These calculated values have been blurred a little, so none is exact.

The approximate r²SCAN+rVV10 with HSE06 band edges prediction for the VBO (InF3 relative to RhF3) of a R-3c InF3(0001)/R-3c RhF3(0001) stack is about -2.44 eV.
With approximate r²SCAN+rVV10 with HSE06 band edges, the VBO (Sb2Te3 relative to In2Ge2O7) for a R-3m Sb2Te3(0001)/C2/m In2Ge2O7(010) stack is about 2.88 eV.
In the case of P-4m2 Si3Ge(112) [diamond structure (110)] on F-43m CdTe(110), the VBO (Si3Ge relative to CdTe) from approximate r²SCAN+rVV10 with HSE06 band edges is 0.7 eV.
Modelling Cm B4C(010) on F-43m ScPtSb(110) with approximate r²SCAN+rVV10 with HSE06 band edges, one finds that the VBO (B4C relative to ScPtSb) is -1.6 eV.
If approximate r²SCAN+rVV10 with HSE06 band edges is used for a C2/c YNbO4(010)/P63/mmc BN(0001) stack, the resulting VBO (YNbO4 relative to BN) is about -1.46 eV.
Method: approximate r²SCAN+rVV10 with HSE06 band edges; property: VBO (MnSe relative to Si); structure: a Fm-3m MnSe(100)/Fd-3m Si(100) stack; value: about -0.48 eV.
The approximate r²SCAN+rVV10 with HSE06 band edges data give the VBO (PbSe relative to InGaSb2) for a Fm-3m PbSe(100)/P-4m2 InGaSb2(100) [zincblende (110)] stack as -0.29 eV.
At the approximate r²SCAN+rVV10 with HSE06 band edges level, the VBO (Sb2Te3 relative to CuAlS2) for a R-3m Sb2Te3(0001)/I-42d CuAlS2(110) stack is 0.62 eV.
With the approximate r²SCAN+rVV10 with HSE06 band edges functional, the VBO (La2Si2O7 relative to TlCl) for a P21/c La2Si2O7(011)/Pm-3m TlCl(100) stack works out to -1.5 eV.
Checked the approximate r²SCAN+rVV10 with HSE06 band edges VBO (BaAgSb relative to Bi2Se3) for a P63/mmc BaAgSb(0001)/R-3m Bi2Se3(0001) stack and got 1.4 eV.
For the VBO (ZnCO3 relative to CdO) for R-3c ZnCO3(10-14) on Fm-3m CdO(100), the approximate r²SCAN+rVV10 with HSE06 band edges value is about -2.0 eV.
